Estimates from a network trained on simulations for possibly hypothetical materials.

We ran ML-DFT-r2SCAN on AgMgTaO4 [I-4] and found that its effective hole mass parallel to the ab plane is 6.8 m₀.